Properties predicted by machine learning for known or invented materials (not first-principles results).

- Dy2 O1 S2 (P21/c, monoclinic), substitutional selenium impurity at the sulfur site (Se_S), Δμ at the growth limit of lowest defect ΔHf: ML-r²SCAN with HSE06 band edges (remark: further charges may be stable) formation energy (EF = Eg/2) 0.29 eV
- Ca3 O13 P4 (C2/c, monoclinic), calcium self-interstitial (Ca_i), Δμ at the growth limit of lowest defect ΔHf: ML-r²SCAN with HSE06 band edges (remark: further charges may be stable) formation energy (EF = Eg/2) 2.85 eV
- ZnSiN2 (I-42d), interstitial H: an ML model of the study of a defect (r²SCAN, against HSE06's band edges) (remark: further charges may be stable) formation energy of the defect with the Fermi level at mid-gap, under growth conditions that favour it 1.86 eV
- As2 Be1 Sn1 (Pna21, orthorhombic), substitutional magnesium impurity at the beryllium site (Mg_Be), Δμ at the growth limit of lowest defect ΔHf: ML-r²SCAN with HSE06 band edges (remark: further charges may be stable) formation energy (EF = Eg/2) 0.38 eV
- Ba2 La1 O6 Ta1 (P21/c, monoclinic), substitutional zirconium impurity at the lanthanum site (Zr_La), Δμ at the growth limit of lowest defect ΔHf: ML-r²SCAN with HSE06 band edges (remark: further charges may be stable) formation energy (EF = Eg/2) -1.17 eV
- baghdadite (Ca3ZrSi2O9), substitutional fluorine impurity at the oxygen site (F_O), Δμ at the growth limit of lowest defect ΔHf: ML-r²SCAN with HSE06 band edges (remark: further charges may be stable) formation energy (EF = Eg/2) -0.33 eV
- InGa7As8 (F-43m), interstitial Si: an ML model of the study of a defect (r²SCAN, against HSE06's band edges) (remark: further charges may be stable) formation energy of the defect with the Fermi level at mid-gap, under growth conditions that favour it 3.34 eV
- CaMg2Se3 (Immm), Se vacancy, in the growth that favours it most: ML-r²SCAN with HSE06 band edges (remark: further charges may be stable) formation energy (EF = Eg/2) 0.41 eV
- Na3Li5Cl8 (R-3m), interstitial Li, in the growth that favours it most: ML-r²SCAN with HSE06 band edges (remark: further charges may be stable) formation energy (EF = Eg/2) -0.73 eV
- Ta2O5 (C2/c), Nb on Ta's site, in the growth that favours it most: ML-r²SCAN with HSE06 band edges (remark: further charges may be stable) formation energy (EF = Eg/2) 0.59 eV
- Al4 Ba1 O7 (Pmn21, orthorhombic), substitutional fluorine impurity at the oxygen site (F_O), Δμ at the growth limit of lowest defect ΔHf: ML-r²SCAN with HSE06 band edges (remark: further charges may be stable) formation energy (EF = Eg/2) -0.75 eV
- hexagonal perovskite Ba5Ta4O15, substitutional cobalt impurity at the tantalum site (Co_Ta), Δμ at the growth limit of lowest defect ΔHf: ML-r²SCAN with HSE06 band edges (remark: further charges may be stable) formation energy (EF = Eg/2) 0.33 eV
- osmium sesquisilicide (Os2Si3) (Pbcn, orthorhombic), substitutional manganese impurity at the silicon site (Mn_Si), Δμ at the growth limit of lowest defect ΔHf: ML-r²SCAN with HSE06 band edges (remark: further charges may be stable) formation energy (EF = Eg/2) 1.57 eV
- S4 Te1 Zn5 (I-4m2, tetragonal), tellurium self-interstitial (Te_i), Δμ at the growth limit of lowest defect ΔHf: ML-r²SCAN+rVV10 with HSE06 band edges (remark: further charges may be stable) formation energy (EF = Eg/2) 3.42 eV
- Cd2 La2 O5 (P42/m, tetragonal), cadmium self-interstitial (Cd_i), Δμ at the growth limit of lowest defect ΔHf: ML-r²SCAN with HSE06 band edges (remark: further charges may be stable) formation energy (EF = Eg/2) 1.27 eV
- Cs1 F10 La3 (Fm-3m, cubic), fluorine vacancy (V_F), Δμ at the growth limit of lowest defect ΔHf: ML-r²SCAN with HSE06 band edges (remark: further charges may be stable) formation energy (EF = Eg/2) -2.16 eV
- Cd2Cu4Ge2Se3S5 (I-42m), Cu on Cd's site, in the growth that favours it most: ML-r²SCAN with HSE06 band edges (remark: further charges may be stable) formation energy (EF = Eg/2) 0.19 eV
- As1 Mg2 P3 Si2 (C2, monoclinic), substitutional lithium impurity at the magnesium site (Li_Mg), Δμ at the growth limit of lowest defect ΔHf: ML-r²SCAN with HSE06 band edges (remark: further charges may be stable) formation energy (EF = Eg/2) 0.72 eV
- PtGeSe (Pca21), F on Se's site, in the growth that favours it most: ML-r²SCAN with HSE06 band edges (remark: further charges may be stable) formation energy (EF = Eg/2) 0.99 eV
- In5 Sb3 Sn1 Te1 (P1, triclinic), germanium at an interstitial site (Ge_i): an ML model of the study of a defect (r²SCAN+rVV10, against HSE06's band edges) (remark: further charges may be stable) formation energy of the defect with the Fermi level at mid-gap, under growth conditions that favour it 1.88 eV
- ZrSn2O6 (P-31m), interstitial Ga: an ML model of the study of a defect (r²SCAN, against HSE06's band edges, with one trapped carrier's self-interaction removed) (remark: further charges may be stable) formation energy of the defect with the Fermi level at mid-gap, under growth conditions that favour it -0.78 eV
- Ba1 Te4 Y2 (Pnma, orthorhombic), hydrogen at an interstitial site (H_i): an ML model of the study of a defect (r²SCAN+rVV10, against HSE06's band edges) (remark: further charges may be stable) formation energy of the defect with the Fermi level at mid-gap, under growth conditions that favour it 1.75 eV
- Hg1 P2 (P43212, tetragonal), substitutional germanium impurity at the phosphorus site (Ge_P), Δμ at the growth limit of lowest defect ΔHf: ML-r²SCAN with HSE06 band edges (remark: further charges may be stable) formation energy (EF = Eg/2) 0.52 eV
- Bi3 Fe1 O6 (R-3, rhombohedral), bismuth self-interstitial (Bi_i), Δμ at the growth limit of lowest defect ΔHf: ML-r²SCAN with HSE06 band edges (remark: further charges may be stable) formation energy (EF = Eg/2) 2.75 eV